Estimated by a model fitted to DFT

P63/mmc Ti3Al(0001) on Imma BaAg2(011) | ML-r2SCAN+rVV10 | work of separation 1.93 J m-2